# Values estimated by a neural network (not simulated directly)

Formula	Space group	Functional	Result
Br4Ge15H10O2	P-1	ML-r2SCAN+rVV10	gap to the next-higher conduction band 0.1 eV
AlB6Ga5O18	P-3	ML-PBEsol+U	wavenumber of the most intense infrared band 1274 1/cm